| Compound | Space group | Case | Method | Valence band maximum below the vacuum level [eV] |
|---|---|---|---|---|
| Bi2O2(TeO4) | Ccce | (001) surface, from the bulk band edges | ML-HSE06 | 6.65 |